{"compound": "Gd3GaS6", "space_group": "Ibam", "method": "ML-r2SCAN", "remark": "without LO-TO splitting", "highest zone-center phonon [cm-1]": 386}
{"compound": "MnCs2Te2", "space_group": "Ibam", "method": "ML-r²SCAN+rVV10", "remark": "without LO-TO splitting", "highest zone-center phonon [cm-1]": 193}
{"compound": "Mn2Hf2N", "space_group": "R-3m", "method": "ML-r2SCAN", "remark": "without LO-TO splitting", "highest zone-center phonon [cm-1]": 541}
{"compound": "WPt3Ni2Tl3", "space_group": "Cmcm", "method": "ML-r2SCAN", "remark": "without LO-TO splitting", "highest zone-center phonon [cm-1]": 260}
{"compound": "Sn3O2", "space_group": "P2_1/c", "method": "ML-r2SCAN", "remark": "without LO-TO splitting", "highest zone-center phonon [cm-1]": 540}
{"compound": "In7ScN8", "space_group": "Cm", "method": "ML-r2SCAN", "remark": "without LO-TO splitting", "highest zone-center phonon [cm-1]": 627}
{"compound": "Er3SbTe2", "space_group": "Immm", "method": "ML-r2SCAN", "remark": "without LO-TO splitting", "highest zone-center phonon [cm-1]": 161}
{"compound": "CrMnLaCd3O8", "space_group": "Amm2", "method": "ML-r²SCAN+U", "remark": "without LO-TO splitting", "highest zone-center phonon [cm-1]": 695}
{"compound": "SrV2O6", "space_group": "C222", "method": "ML-r2SCAN", "remark": "without LO-TO splitting", "highest zone-center phonon [cm-1]": 987}
{"compound": "AgTmF4", "space_group": "P4/nbm", "method": "ML-r2SCAN", "remark": "without LO-TO splitting", "highest zone-center phonon [cm-1]": 462}
{"compound": "RbFrBr2", "space_group": "R-3m", "method": "ML-r²SCAN+rVV10", "remark": "without LO-TO splitting", "highest zone-center phonon [cm-1]": 118}
{"compound": "SrMg3C4O12", "space_group": "R32", "method": "ML-r2SCAN", "remark": "without LO-TO splitting", "highest zone-center phonon [cm-1]": 1518}